Learned estimates of DFT results for real and hypothetical materials (not first-principles results):

According to ML-r²SCAN+rVV10, melt-quenched amorphous Nb0.75Zr0.25O2.38 (remark: a learned potential made the glass) has a density of 4.55 g/cm³.
According to ML-r²SCAN+rVV10, melt-quenched amorphous Se0.65S0.22Sn0.09Ge0.04 (remark: a learned potential made the glass) has a density of 3.93 g/cm³.
At the ML-r²SCAN+rVV10 level, melt-quenched amorphous lanthanum yttrium oxynitride (Y/(La+Y) = 0.02, N/(N+O) = 0.2) (remark: a learned potential made the glass) shows a density of 6.07 g/cm³.
According to ML-r²SCAN+rVV10, melt-quenched amorphous Si0.84Ge0.12Al0.04O1.98 (remark: a learned potential made the glass) has a density of 2.41 g/cm³.
According to ML-r²SCAN+rVV10, amorphous Zr71Sb29 oxide (remark: a learned potential made the glass) has a density of 5.53 g/cm³.
According to ML-r²SCAN+rVV10, amorphous Hf65Ta22Al13 oxide (remark: a learned potential made the glass) has a density of 8.55 g/cm³.
According to ML-r²SCAN+rVV10, melt-quenched amorphous Ti0.4Te0.37Se0.23 (remark: a learned potential made the glass) has a density of 5.05 g/cm³.
According to ML-r²SCAN+rVV10, amorphous B66Zn34 oxide (remark: a learned potential made the glass) has a density of 3.20 g/cm³.
According to ML-r²SCAN+rVV10, melt-quenched amorphous Hf0.73Si0.18Zr0.09O2 (remark: a learned potential made the glass) has a density of 7.82 g/cm³.
According to ML-r²SCAN+rVV10, melt-quenched amorphous Zr0.39Ti0.3B0.21Zn0.1O1.79 (remark: a learned potential made the glass) has a density of 4.44 g/cm³.
At the ML-r2SCAN level, melt-quenched amorphous B0.48Mo0.26Si0.19Nb0.07 (remark: a learned potential made the glass) shows a density of 6.53 g/cm³.
At the ML-r²SCAN+rVV10 level, melt-quenched amorphous Sb0.66S0.34 (remark: a learned potential made the glass) shows a density of 5.13 g/cm³.
At the ML-r²SCAN+rVV10 level, amorphous Ga29Sr6Si3Se62 (remark: a learned potential made the glass) shows a density of 4.56 g/cm³.
At the ML-r²SCAN+rVV10 level, melt-quenched amorphous zirconium tungsten yttrium oxynitride (W/(Zr+W+Y) = 0.12, Y/(Zr+W+Y) = 0.09, N/(N+O) = 0.43) (remark: a learned potential made the glass) shows a density of 5.90 g/cm³.
According to ML-r2SCAN, melt-quenched amorphous Ni0.29B0.29Cu0.22P0.2 (remark: a learned potential made the glass) has a density of 6.25 g/cm³.
At the ML-r²SCAN+rVV10 level, amorphous Al80B15Ca5 oxide (remark: a learned potential made the glass) shows a density of 2.97 g/cm³.
At the ML-r²SCAN+rVV10 level, amorphous Sb34As29S37 (remark: a learned potential made the glass) shows a density of 4.51 g/cm³.
At the ML-r²SCAN+rVV10 level, melt-quenched amorphous Se0.46Ge0.45Si0.09 (remark: a learned potential made the glass) shows a density of 4.54 g/cm³.
According to ML-r²SCAN+rVV10, amorphous Ge23Ga19Se58 (remark: a learned potential made the glass) has a density of 4.67 g/cm³.
According to ML-r2SCAN, amorphous Si61B24Ta15 (remark: a learned potential made the glass) has a density of 6.21 g/cm³.
At the ML-r²SCAN+rVV10 level, amorphous In54Si38Zn8 oxide (remark: a learned potential made the glass) shows a density of 5.04 g/cm³.
According to ML-r²SCAN+rVV10, melt-quenched amorphous Ga0.53Si0.2B0.16In0.11O1.6 (remark: a learned potential made the glass) has a density of 4.25 g/cm³.
According to ML-r²SCAN+rVV10, melt-quenched amorphous Sn0.6Ge0.23W0.17O2.17 (remark: a learned potential made the glass) has a density of 5.97 g/cm³.
According to ML-r²SCAN+rVV10, melt-quenched amorphous Al0.7Lu0.16Y0.14O1.5 (remark: a learned potential made the glass) has a density of 4.61 g/cm³.